Neural-network predictions for materials that may not exist (not first-principles results)

ML-r2SCAN+rVV10 gives lanthanum scandium gallium oxide (La₆ScGaO₁₂) (Cmc2₁, #36) a static dielectric constant κ of 19.1.